Estimates, from a fitted model

Each compound, then its ML-estimated thermionic work function [eV]
RhS: 5.35
ZrS0.22Se1.78: 5.31
Ru0.9Pd0.1S1.92: 5.09
La0.1Ce0.9B6.2: 2.53
K3Ag3Sb2: 3.26
DyGa3C3 (P6_3/mmc): 3.46
Tl2SI6 (Fm-3m): 5.12
Fe7C6: 4.60
KGa6: 3.32
CrBeS: 4.34
HgRuON: 4.63
Rb1.25Cs0.75ZrCl6: 4.57
La0.5Sr0.5B6: 2.63
SrSc6: 2.92
Hf0.85Nb0.15C (Fm-3m): 4.10
AlCrO3 (R-3c): 5.12